Machine-learning estimates, not calculations

According to surrogate r²SCAN+rVV10, P42/ncm AuI(001) on Fm-3m MgO(100) has a work of separation of 0.3 J/m².

According to surrogate r²SCAN+rVV10, La(111) [Fm-3m] on top of Pt(100) [Fm-3m] has a work of separation of 4.85 J/m².

At the surrogate r²SCAN+rVV10 level, Nb21S8(100) [I4/m] on top of YN(100) [Fm-3m] (remark: this method failed a lab check: work of separation) shows a work of separation of 2.07 J/m².

According to surrogate r²SCAN+rVV10, ZrO2(111) [Fm-3m] on top of CsAgO(110) [I4/m] has a work of separation of 0.43 J/m².

At the surrogate r²SCAN+rVV10 level, Co2AlSi2(11-20) [P-3m1] on top of LaRhO3(001) [Pnma] (remark: this method failed a lab check: work of separation) shows a work of separation of 2.74 J/m².

At the surrogate r²SCAN+rVV10 level, WC(10-10) [P-6m2] on top of GeO2(10-10) [P3121] (remark: this method failed a lab check: work of separation) shows a work of separation of 2.22 J/m².

At the surrogate r²SCAN+rVV10 level, LiBr(110) [Fm-3m] on top of MoO3(100) [Pnma] shows a work of separation of 0.26 J/m².

At the surrogate r²SCAN+rVV10 level, ScPt(111) [Pm-3m] on top of CoSn(20-21) [P6/mmm] shows a work of separation of 2.57 J/m².

At the surrogate r²SCAN+rVV10 level, P42/ncm AuBr(001) on P42/mnm MgTa2O6(100) shows a work of separation of 0.22 J/m².

According to surrogate r²SCAN+rVV10, Mn2Au(001) [I4/mmm] on top of HfN(100) [Fm-3m] has a work of separation of 3.59 J/m².

At the surrogate r²SCAN+rVV10 level, Fm-3m LiH(100) on Pnma YScO3(100) shows a work of separation of 0.93 J/m².

At the surrogate r²SCAN+rVV10 level, ScSb(100) [Fm-3m] on top of Y2Si2O7(010) [C2/m] (remark: this method failed a lab check: work of separation) shows a work of separation of 1.19 J/m².

According to surrogate r²SCAN+rVV10, Pn-3m Ag2O(110) on P212121 BeO2H2(001) has a work of separation of 0.77 J/m².

At the surrogate r²SCAN+rVV10 level, RbHoS2(0001) [R-3m] on top of Mg3Sb2(0001) [P-3m1] shows a work of separation of 0.5 J/m².

According to surrogate r²SCAN+rVV10, Ru5Si3(010) [Pbam] on top of Bi2In4S9(100) [P21/m] (remark: this method failed a lab check: work of separation) has a work of separation of 1.44 J/m².

According to surrogate r²SCAN+rVV10, HoTl(100) [Pm-3m] on top of Ga2O3(100) [C2/m] (remark: this method failed a lab check: work of separation) has a work of separation of 2.12 J/m².

At the surrogate r²SCAN+rVV10 level, HfO2(110) [Pca21] on top of BaMgF4(010) [Cmc21] shows a work of separation of 1.14 J/m².

According to surrogate r²SCAN+rVV10, P-3m1 Zr5Te6(10-11) on I41md NbAs(101) has a work of separation of 1.57 J/m².

At the surrogate r²SCAN+rVV10 level, TaNi3(001) [Pmmn] on top of NiSi(011) [Pnma] shows a work of separation of 3.81 J/m².

At the surrogate r²SCAN+rVV10 level, YSi(010) [Cmcm] on top of NdCd(110) [Pm-3m] shows a work of separation of 1.7 J/m².

At the surrogate r²SCAN+rVV10 level, Zr2Se(010) [Pnnm] on top of CaCrO4(100) [I41/amd] (remark: this method failed a lab check: work of separation) shows a work of separation of 2.89 J/m².

According to surrogate r²SCAN+rVV10, Ti2AlN(0001) [P63/mmc] on top of YIr2(111) [Fd-3m] has a work of separation of 4.2 J/m².

According to surrogate r²SCAN+rVV10, P6222 NbSi2(0001) on P3221 SiO2(10-10) (remark: this method failed a lab check: work of separation) has a work of separation of 2.48 J/m².

At the surrogate r²SCAN+rVV10 level, CuAu(110) [P4/mmm] on top of OsSb2(010) [Pnnm] (remark: this method failed a lab check: work of separation) shows a work of separation of 1.71 J/m².

At the surrogate r²SCAN+rVV10 level, BaI2(001) [Pnma] on top of BaS(100) [Fm-3m] shows a work of separation of 0.38 J/m².

At the surrogate r²SCAN+rVV10 level, CaSnO3(001) [Pnma] on top of CuGaS2(101) [I-42d] shows a work of separation of 1.28 J/m².

According to surrogate r²SCAN+rVV10, WB2(0001) [P63/mmc] on top of Be(0001) [P63/mmc] has a work of separation of 4.89 J/m².

According to surrogate r²SCAN+rVV10, SrMg2N2(10-11) [P-3m1] on top of BaGeF6(10-10) [R-3m] has a work of separation of 0.51 J/m².

According to surrogate r²SCAN+rVV10, Fm-3m Al(110) on F-43m CuCl(110) (remark: this method failed a lab check: work of separation) has a work of separation of 1.29 J/m².

At the surrogate r²SCAN+rVV10 level, Pt(100) [Fm-3m] on top of Pt3Ge2(100) [Pnma] shows a work of separation of 3.71 J/m².

According to surrogate r²SCAN+rVV10, CoAl(110) deposited on rutile-type GeO2(110) (remark: this method failed a lab check: a work of adhesion's change between two substrates) has a work of separation of 1.75 J/m².

According to surrogate r²SCAN+rVV10, K(111) [Im-3m] on top of V3S(110) [I-42m] has a work of separation of 0.78 J/m².